Estimates, from a fitted model

Table. ML-estimated fundamental gap [eV].
AsNa3O23Os3S6: 2.1
RuS1.5Se0.5: 1.2
TbLaO3: 5.2
Mn0.92Ge0.08Te1.88: 0.71
CsSn0.95Ge0.05Cl3: 2.6
PRb3Se3: 2.7
Rb2.97K0.03Li4B7O14: 6.5
NbCuSe3 (Pnma): 0.8
K2NaAg3C6S6: 2.8
Mg0.48TiBe0.52O3: 3.9
Sm2FeTiO6: 1.0
Ge0.3Sn0.7Bi2Te4: 0.19
Si0.046Ge0.945Zn0.0003Sn0.0087: 0.71
KRb3Te0.1Se1.9: 2.4
GaSeBr: 3.0
RbErZnS3 (Cmcm, #63): 3.3
MgHfSiO5: 7.0
Rb2ScAgI6: 2.5
Nd2.7Gd0.3FeO6: 2.7
Gd2Zn2Re2GeO14: 3.2
Tm(CuSe)3: 0.9
MnS1.84Se0.16: 1.8
Bi2O0.6S2.4 (Pnma): 1.0
Ho0.25Er0.75AgTe2: 1.2